{"compound": "Sc2Rh5Te", "space_group": "Pbam", "method": "ML-r²SCAN", "plasma frequency ω_p [eV]": 2.52}